compound; space group; functional; predicted E_gap [eV]
Mn12Si4Se5S15; P4/ncc; ML-HSE06; 2.42
Ge3S5; P21/c; ML-DD-RSH-CAM with spin-orbit coupling; 3.46
NaPaO3; Fd-3m; ML-HSE06; 4.95
NaSr2TcH6; Fm-3m; ML-HSE06; 2.79
EuSc2Te4; Cmme; ML-HSE06; 0.75
Ca2MnCu3Sb4; P6_3mc; ML-HSE06; 0.00
Pb(BF4)Cl; Pmn2_1; ML-HSE06; 5.61
PbSn5Br12; C2/m; ML-HSE06; 2.73
PtAlO2; P6_3/mmc; ML-HSE06; 0.00
KAgThS3; Cmcm; ML-HSE06; 3.29
Rb3Tl2InCl6; C2/m; ML-HSE06; 3.68
CaY2Be2As4ON10; Cmm2; ML-HSE06; 3.84
Ac2ZnGeO6; Cmc2_1; ML-HSE06; 4.38
Sr2PdSeO6; P6_3mc; ML-HSE06; 3.03
MgGa2GeN4; I-4; ML-HSE06; 3.42
Tl2CrTe3I6Cl; P-1; ML-HSE06; 1.35